Estimates for ideal, clean interfaces

MoN(10-10) [P63mc]/ScAl3(100) [Pm-3m] junction / ML-predicted r²SCAN+rVV10 / work of separation: 3.4 J/m²